Estimates, from a fitted model

compound | ML-estimated formation enthalpy [eV per atom]
LiBCl4 -1.45
FeSb2Li4 -0.48
Ge4Bi2Se7 -0.36
GeMgS3 -0.97
Na4B3H13 -0.33
NbZn2HO5 -2.10
Al3Li -0.12
ScBr3 -1.99
CdNaBr3 [P63mc] -1.37
Al0.3LaNi4.7 -0.29
Rh3Ni 0.00
Pd3K2O4 -1.02
TeFeO4 -1.39
Al2Li2SiF12 -3.66
LuKCs2Cl6 [Fm-3m] -2.50
Bi3SnV3O13 -1.95
SbZrCl -1.28
ScGaO3 -3.11
C8H6IN3O2 -0.04
Ca6GeO8 -3.10
Gd2SiO5 -3.66
Mn2Se2S9 [P21/c] -0.31
Na3S -0.93
K3NdPd3I18 -0.75